{"formula": "CaSi3/HfO2 interface", "xc": "ML-r2SCAN meta-GGA", "remark": "a learned potential made the glass", "unrelaxed work of adhesion [J/m2]": 2.1}
{"formula": "LiPdRhO4", "sg": "Imma", "xc": "ML-r2SCAN meta-GGA", "remark": "without LO-TO splitting", "highest-frequency Γ mode without LO–TO splitting [cm-1]": 618}